These calculated values have been blurred a little, so none is exact

monoclinic HfO2, complex of F substituting for O and a missing O atom / approximate HSE06 / thermodynamic +2/+1 level above the valence band: 4 eV
β-Ga2O3, nearest-neighbour pair of Fe at a site normally held by Ga and the N-on-O substitution / approximate HSE06 (remark: Fe_Ga–N_O(+2) has rearranged away from the named sites; the host may rearrange around Fe_Ga–N_O(+2)) / ε(+2/+1) − E_V: 1.35 eV